These calculated values have been blurred a little, so none is exact

{"compound": "monoclinic HfO2", "space_group": "P21/c", "system": "Lu at the Hf position paired with Ba at the Hf position (Lu(Hf)–Ba(Hf))", "method": "approximate HSE06", "remark": "the host may rearrange around Ba_Hf–Lu_Hf(0); the host may rearrange around Ba_Hf–Lu_Hf(-1)", "E(-1/0) - E_VBM [eV]": 0.67}
{"compound": "ordered ferroelectric HfZrO4", "system": "S hopping between interstitial positions, -2 charge state", "method": "approximate r2SCAN", "remark": "In r2SCAN a form with the displaced host atom further from the guest, or the host further rearranged, lies up to 0.2 eV below the lowest compact form", "migration barrier in the (0 1 0) plane [eV]": 1.45}
{"compound": "wurtzite AlN", "system": "Li at the Al position paired with C at the N position (Li(Al)–C(N))", "method": "approximate HSE06", "remark": "C_N–Li_Al(+4) can rearrange into a lower defect; C_N–Li_Al(+4) may not be converged; C_N–Li_Al can rearrange into a lower defect", "association energy (C(N)[+3] + Li(Al)[+1] ⇌ (C(N)–Li(Al))[+4], positive if bound) [eV]": 5.96}
{"compound": "diamond-cubic Ge", "space_group": "Fd-3m", "system": "Li in an interstitial position paired with substitutional C (Li(i)–C(Ge))", "method": "approximate HSE06", "remark": "the host may rearrange around C_Ge–Li_i(-1); at or just beyond a band edge in HSE06", "E(-1/+1) - E_VBM [eV]": 0.66}
{"compound": "zircon-type HfSiO4", "system": "Ti hopping between interstitial positions, +2 charge state, unpaired electrons: 2", "method": "approximate HSE06", "migration energy (Em) parallel to [0 0 1] [eV]": 0.26}
{"compound": "zinc-blende BN", "system": "Zr hopping between interstitial positions, +4 charge state", "method": "approximate r2SCAN", "remark": "In r2SCAN a form with the displaced host atom further from the guest, or the host further rearranged, lies up to 0.6 eV below the lowest compact form", "Em (3D) [eV]": 3.69}
{"compound": "bixbyite Sc2O3", "system": "diffusion of Sc-site Zn via Sc vacancies, -4 charge state", "method": "approximate r2SCAN", "remark": "The guest and the vacancy have formal charges of one sign, so they may repel, and be kept together only by the definition", "Em (3D) [eV]": 2.18}
{"compound": "4H-SiC", "space_group": "P63mc", "system": "F on C's site next to Ge on Si's site", "method": "approximate HSE06", "association energy (F(C)[+3] + Ge(Si)[0] ⇌ (F(C)–Ge(Si))[+3], positive if bound) [eV]": 0}